Mn3Pd2 (Pmmm), (0 1 2) surface
functional: ML-r²SCAN+rVV10
WF: 4.37 eV

Bi(01-12)/single-layer ZrSe2 contact
functional: ML-r²SCAN+rVV10 with HSE06 band edges
remark: this method failed a lab check
barrier height Φ_Bn: 0.24 eV

ZnO(000-1)–Zr interface
functional: ML-DFT-r2SCAN
interface energy E_int: -6.76 J m⁻²

YAuOTe (P4/nmm)
functional: ML-DFT-r2SCAN
hole effective mass m_h*: 0.44 m0

MgCa3(CO3)4 (P21/c)
functional: ML-DFT-r2SCAN
ε_inf: 2.68

Au(100) [Fm-3m] on a GeTe(11-20) [R3m] substrate
functional: ML-r²SCAN+rVV10 with HSE06 band edges
remark: this method failed a lab check
barrier height Φ_Bn: 0.65 eV

SrIn (P4/mmm)
functional: ML-DFT-r2SCAN
resistivity ρ at 300 K: 26.0 micro-ohm cm

BP(110)–ZrIr2 interface
functional: ML-r²SCAN with HSE06 band edges
remark: this method failed a lab check
barrier height Φ_Bn: 1.23 eV

Cs2KCl3 (Pnma)
functional: ML-r²SCAN+rVV10
remark: without LO-TO splitting
maximum zone-center phonon frequency (no LO-TO splitting): 187 cm⁻¹

Sr3PF10 (Cmcm), for T = 300 K
functional: ML-DFT-r2SCAN
isotopically pure κ_ph: 1.22 W/(m K)

Ta2CuGe2Te5Pd (P2/m), (1 1 1) surface
functional: ML-DFT-r2SCAN
H2O adsorption energy (r2SCAN): -0.69 eV

ReHf/a-HfO2 gate stack, with 7 interfacial O atoms per nm²
functional: ML-DFT-r2SCAN
remark: a learned potential made the glass; this method failed a lab check
Φ_m,eff: 3.75 eV